ML-r2SCAN+rVV10 predicts that the Mg₂In₄Se₃S₅ (302̄) surface (Cm, #8) (from the bulk band edges) has an ionisation energy of 6.21 eV. ML-r2SCAN+rVV10 with HSE06 band edges gives Mg (101̄1)/NdScO₃ (100) (remark: this method failed a lab check; 4f levels left out) an Ec − EF at the interface of 1.60 eV. ML-r2SCAN meta-GGA predicts that SrLa₄Ag₅ (P4/mmm, #123) has a G of 17.9 GPa. ML-r2SCAN meta-GGA gives amorphous CaNiBP (atomic ratio Ca:Ni:B:P = 41:26:11:22) (remark: a learned potential made the glass) a density ρ of 3.17 g/cc. ML-HSE06 with spin–orbit coupling predicts that a Ge₀.₃₁₂₅Si₀.₆₈₇₅/Si₀.₃₄₃₇₅Ge₀.₆₂₅Sn₀.₀₃₁₂₅ heterostructure, strained to Si₀.₃₄₃₇₅Ge₀.₆₅₆₂₅ (001) (remark: this method failed a lab check) has a valence-band edge of Si₀.₆₈₇₅Ge₀.₃₁₂₅ above that of Si₀.₃₄₃₇₅Ge₀.₆₂₅Sn₀.₀₃₁₂₅ of -0.27 eV. ML-r2SCAN meta-GGA predicts that Ti12In3Sb (Pmmm) has a formation energy per atom of -0.25 eV atom⁻¹. ML-r2SCAN, quasi-harmonic to first order gives BaSrO₂ (R3̄m, #166) an average linear CTE at 300 K (r2SCAN) of 14.2 ×10⁻⁶ K⁻¹. ML-HSE06 hybrid DFT gives Te on F's site in BaPbF6 (R-3) (remark: further charges may be stable) a charge-state transition level (0/−) referenced to the VBM of 4.34 eV. ML-r2SCAN meta-GGA gives the NaCo₂ThN₂ (112) surface (P4̄m2, #115) a work function φ of 3.03 eV. ML-r2SCAN+rVV10 gives IrF₃ (101̄1) deposited on MgMoN₂ (0001) (remark: this method failed a lab check) an ideal work of separation (W_sep) of 3.84 J/m2. ML-r2SCAN meta-GGA gives PbGeTeO₆ (P312, #149) a K0 of 116 GPa. ML-r2SCAN+rVV10 gives the Mg₂ZnAs₂ (100) surface (P2₁/m, #11) an ionisation energy of 4.29 eV. ML-r2SCAN meta-GGA predicts that KRbPa₂Te₂O₄ (P4mm, #99) has an effective hole mass of 0.74 m0. ML-r2SCAN meta-GGA predicts that I dissolved in Ru at 650 K has a free energy of grain boundary segregation of -1.43 eV. ML-r2SCAN+rVV10 with HSE06 band edges predicts that Ta (110)/single-layer h-BN (remark: this method failed a lab check) has an Ec − EF at the interface of 3.16 eV. ML-r2SCAN+rVV10 predicts that Cd2SeTe (C2) (at 300 K) has a phonon thermal conductivity of the isotopically pure crystal of 2.99 W/(m K).